Estimated by a model fitted to DFT

[ML-r²SCAN+rVV10] film of tetragonal Nb5Si3(110) on orthorhombic Hf3AlN(001): work of separation per unit area = 3.53 J/m^2
[ML-r²SCAN+rVV10] film of orthorhombic ZrSi2(021) on orthorhombic Sr2Sn(001) (remark: this method failed a lab check: work of separation): work of separation per unit area = 1.46 J/m^2